Surrogate-model predictions

| Crystal | Method | Remark | W_sep [J m⁻²] |
|---|---|---|---|
| I-42d MgGeAs2(100) on P-3m1 CaMg2N2(0001) | ML-predicted r2SCAN+rVV10 | - | 1.27 |
| tetragonal V₃B₂ (100)/2H-AgAlO₂ (101̄0) junction | ML-predicted r2SCAN+rVV10 | this method failed a lab check: work of separation | 2.38 |
| cubic zinc selenide (110)/monoclinic HgCdO₂ (111̄) junction | ML-predicted r2SCAN+rVV10 | - | 0.64 |
| orthorhombic scandium monosilicide (111)/cubic HfRu (100) junction | ML-predicted r2SCAN+rVV10 | - | 4.29 |